Machine-learning estimates, not calculations

When rhombohedral PdCoO2(0001) on top of rhombohedral Ti2O3(0001) is calculated with ML-r2SCAN+rVV10, the work of separation is 4.84 J/m².